Sr₂TiGeO₆ (113) surface (space group P4/mmm) by ML-DFT (r2SCAN) => E_surf 1.23 J/m2
InGaSe2 (space group P3m1), In and Se on each other's sites, charge: 0 by ML-r²SCAN+rVV10 => site-exchange energy for two neighboring atoms 3.28 eV